Surrogate-model predictions

P2/c ScTaO₄(010) deposited on Pnma Sr₂Ge(100) by ML-predicted r²SCAN+rVV10 => work of separation 1.08 J/m^2
Fm-3m Ac(111) deposited on Fm-3m Cu(111) by ML-predicted r²SCAN+rVV10 => work of separation 2.59 J/m^2
Fm-3m TaN(100) on P63/mmc Tc(10-10) by ML-predicted r²SCAN+rVV10 => work of separation 3.69 J/m^2
Hf(0001) coating on WO₂(111) (tugarinovite structure) by ML-predicted r²SCAN+rVV10 (remark: this method has passed no lab check, and failed one on pairs that react) => work of separation 3.45 J/m^2
Pnma Co₂Si(001) deposited on Fdd2 Ba₃P₄(010) by ML-predicted r²SCAN+rVV10 (remark: this method failed a lab check: work of separation) => work of separation 1.58 J/m^2
P-4m2 InGaSb₂(100) [zincblende (110)] deposited on P2₁3 FeSi(110) by ML-predicted r²SCAN+rVV10 => work of separation 2.14 J/m^2
P6₃/m Nb₃Se₄(10-10) deposited on Fd-3m LaNi₂(110) by ML-predicted r²SCAN+rVV10 => work of separation 2.15 J/m^2
Fm-3m CoSi2(110) on R-3m B6As(01-12) by ML-predicted r²SCAN+rVV10 (remark: this method failed a lab check: work of separation) => work of separation 3.15 J/m^2
Pa-3 RuTe₂(110) deposited on Fm-3m PbSe(110) by ML-predicted r²SCAN+rVV10 => work of separation 0.79 J/m^2
Imma BaAg₂(112) deposited on F-43m ZnS(110) by ML-predicted r²SCAN+rVV10 (remark: this method failed a lab check: work of separation) => work of separation 0.83 J/m^2
Pnma GdScO₃(100) deposited on Fm-3m MgS(100) by ML-predicted r²SCAN+rVV10 => work of separation 0.82 J/m^2
Pmc2₁ ScAlN₂(010) [wurtzite (10-10)] deposited on Aem2 Bi₂TeO₅(100) by ML-predicted r²SCAN+rVV10 => work of separation 1.2 J/m^2